Estimates, from a fitted model

For each compound: ML-estimated Debye θ [K]; ML-estimated thermal conductivity k [W/(m K)]; ML-estimated bulk modulus K [GPa]; ML-estimated rigidity modulus [GPa]
CdAg₂SiTe₄, 163 0.57 42 15
In₀.₉₅Ga₀.₀₅As (indium gallium arsenide), 246 11 59 29
SrRu₂Ge₂ (strontium ruthenium germanide), 290 18 80 52
C2/m BaIn4, 185 19 38 19
SrGa₀.₇Cu₀.₃Ge (strontium gallium copper germanide), 292 11 52 36
Sr₃Te₂S₈, 240 1.0 35 21
Ba₃Pd₂Sb₄ (barium palladium antimonide), 198 9 48 22
Pb0.52Sn0.3Se0.7Te0.48, 149 0.47 32 15
CaDy3Bi3, 184 3.1 55 30
LuS₀.₁₅Ni₃.₈₅P₂, 408 12 180 80
Mo₅P₁.₇B₁.₃, 480 18 280 130
Ta3C2Si, 439 18 270 140
Na₂Sb₀.₇As₀.₃Au (Cmcm, orthorhombic), 184 1.0 29 14
Mg3Ga2Si3O12, 696 4.0 160 80